Estimates from a network trained on simulations for materials that may not exist:

ML-r²SCAN+rVV10 with HSE06 band edges predicts that the tetragonal BaSe3(001)/hexagonal ZnO(11-20) heterojunction has a valence offset (film less substrate) of 0.95 eV.

ML-r²SCAN+U gives B2MnSn3O8 (space group R3m) an energy of formation of -1.98 eV/atom.

ML-r²SCAN+rVV10 with HSE06 band edges predicts that P42/nmc HfO2(100) on P-1 Mg2V2O7(001) has a valence offset (film less substrate) of 0.68 eV.

ML-r²SCAN+rVV10 with HSE06 band edges gives a N dopant on a Ge site (N_Ge) in monoclinic germanium disulfide (space group P21/c, monoclinic) (remark: further charges may be stable) a transition level above valence band (+1/0) of 1.38 eV.

ML-r2SCAN predicts that orthorhombic Ca21SnGe2N18 (space group Pbcn, orthorhombic) has a hole mass of 5.3 m_e.

ML-r2SCAN predicts that monoclinic B16Se15S (110) (space group Cm, monoclinic) has an ionization energy of 5.51 eV.

ML-HSE06 gives Li6MgS4 (space group P-42m) an estimated band gap of 4.56 eV.

ML-r²SCAN+rVV10 predicts that amorphous Se32Ti28Sb23Ga17 (remark: a learned potential made the glass) has a Young's modulus of 52.6 GPa.

ML-HSE06 predicts that orthorhombic PtCa2S4O16 (space group Pmn21, orthorhombic) has an electronic permittivity of 2.68.

ML-r2SCAN gives monoclinic SrSiH6 (space group C2/c, monoclinic) (remark: without LO-TO splitting) a top optical phonon of 1961 cm-1.

ML-r²SCAN+rVV10 gives Si8O2N (space group P-3m1) an estimated band gap of 0.07 eV.

ML-r²SCAN+rVV10 predicts that a Cd(0001) coating on BaSO4(100) (remark: this method failed a lab check) has a work of separation of 0.34 J/m².

ML-r2SCAN predicts that monoclinic ScBiO4 (space group P21/c, monoclinic) (300 K) has an isotopically pure lattice thermal conductivity of 10.1 W/(m K).

ML-r²SCAN+U predicts that Y and Na on each other's sites in monoclinic NaYFe4SeO10 (space group P21, monoclinic) (charge: 0) has an energy to exchange two nearby atoms of 0.67 eV.

ML-HSE06 with spin-orbit coupling where it matters, over all directions predicts that triclinic K2CdGeS4 (space group P1, triclinic) has a mean electron mass of 0.44 m_e.

ML-r²SCAN+rVV10 predicts that the Zn(0001)/phosphorene monolayer junction has a unrelaxed work of separation of 0.55 J/m².

ML-r²SCAN and HSE06 predicts that monoclinic TlRh5S8 (space group C2/m, monoclinic) has an electronic permittivity of 13.7.

ML-r²SCAN+rVV10 predicts that amorphous In2O3-WO3 (46.2 mol% WO3, balance In2O3) (remark: a learned potential made the glass) has a density of 6.88 g/cm³.

ML-r2SCAN gives rhombohedral BaRuF6 (space group R-3, rhombohedral) (300 K) an isotopically pure lattice thermal conductivity of 1.87 W/(m K).

ML-r²SCAN+rVV10 predicts that Ta(110) on Mo2B(101) (CuAl2 structure) (remark: this method failed a lab check) has a work of separation of 5.25 J/m².

ML-r²SCAN+rVV10 with HSE06 band edges predicts that rhombohedral Sb2Te2Se(0001) with a fcc Ag(110) overlayer (remark: this method failed a lab check) has an electron barrier of -0.35 eV.

ML-r²SCAN+rVV10 with HSE06 band edges gives the Fe(100)/WSi2N4 monolayer junction (remark: this method failed a lab check) an electron barrier of 0.22 eV.

ML-r2SCAN gives orthorhombic YNiZn2 (space group Cmcm, orthorhombic) an estimated band gap of 0.00 eV.

ML-r2SCAN gives Ag15InAl4 (space group P4/mmm) a phonon-limited resistivity at 300 K of 6.2 μΩ cm.